BaNi2Ge2 (I4/mmm)
functional: ML-r2SCAN meta-GGA
intrinsic resistivity at 300 K: 44 μΩ-cm

AuPtSn (Pnma)
functional: ML-r2SCAN meta-GGA
intrinsic resistivity at 300 K: 17 μΩ-cm

LuPt2Si (Pnma)
functional: ML-r2SCAN meta-GGA
intrinsic resistivity at 300 K: 54 μΩ-cm

La4ZnGa2 (R-3m)
functional: ML-r2SCAN meta-GGA
intrinsic resistivity at 300 K: 173 μΩ-cm

Hf4Ta3Ti2Pb3C6 (P-62m)
functional: ML-r2SCAN meta-GGA
intrinsic resistivity at 300 K: 22 μΩ-cm

Co2Tc5Ge2 (Ima2)
functional: ML-r2SCAN meta-GGA
intrinsic resistivity at 300 K: 109 μΩ-cm

Ti5In9Sn6N20 (P4mm)
functional: ML-r2SCAN meta-GGA
intrinsic resistivity at 300 K: 42 μΩ-cm

ScTiBiN (P4/mmm)
functional: ML-DFT (PBEsol)
intrinsic resistivity at 300 K: 35 μΩ-cm